copper rhodium oxide (CuRhO₂) (R3̄m), Cr atom occupying a Cu lattice site by ML-HSE (remark: further charges may be stable) => charge-state transition level (+/0) referenced to the VBM 1.1 eV